Estimates, from a fitted model

# ML-estimated bulk modulus [GPa]
Ba-Ca-Hg compound BaCaHg2 31.5
yttrium cobalt oxide YCoO2 131
PrZn1.2Mg10.8 41.4
europium(II) sulfate 76
Mg2.94Ba0.06Sb1.4925Bi0.4975Te0.01 41.1
Sr2Tl2NiSe2O2 47.6
ZrGe (Pnma) 130
Ce-In-Rh-Sn compound Ce2In7.75RhSn0.25 70
Ca2Li 16.0
YB2P2 (No. 127) 112
In-Sn compound In0.79Sn0.21 (No. 139) 41.3
CaBr2O4 36.5
CsTiNiF7 36.6
SrCaB6C2O15 76
KSbO2 28.4
Ga-Bi compound GaBi2 44.5
aluminum hydride AlH 37.6
Dy-Ni-Sn compound DyNiSn3 80
SrCo(SeO3)2 47.7
B3SbH6CF4 11.7
Sr-Y-Ce compound SrY0.05Ce1.95 17.1
Ga0.4582Al0.0809Nb3Te4 74
NiS1.6O0.4 80
Al-Be-Mn-W compound Al0.736Be0.064Mn6.32W0.88 148